Machine-learning estimates, not calculations

I41md NbAs(001) on P63/mmc Na3Sb(0001) by ML-predicted r²SCAN+rVV10 (remark: this method failed a lab check: work of separation) -> work of separation W_sep 1.2 J/m^2
CoSn2 (110) [I4/mcm] covered by Gd2BiO2 (001) [I4/mmm] by ML-predicted r²SCAN+rVV10 -> work of separation W_sep 2.2 J/m^2